Surrogate-model predictions

According to ML-r²SCAN+rVV10, tetragonal Pd4Se(001) deposited on Ruddlesden-Popper Ca3Ti2O7(100) (remark: this method failed a lab check: work of separation) has an ideal work of separation (W_sep) of 1.68 J/m2.
At the ML-r²SCAN+rVV10 level, C15 ScNi2(111) deposited on cubic MgAg(111) shows an ideal work of separation (W_sep) of 3.26 J/m2.
At the ML-r²SCAN+rVV10 level, R3m Sb2TeSe2(0001) on I41/amd LuVO4(100) shows an ideal work of separation (W_sep) of 0.32 J/m2.
According to ML-r²SCAN+rVV10, fcc Cu(111) deposited on tetragonal Sr2TiO4(110) (remark: this method failed a lab check: work of separation) has an ideal work of separation (W_sep) of 0.97 J/m2.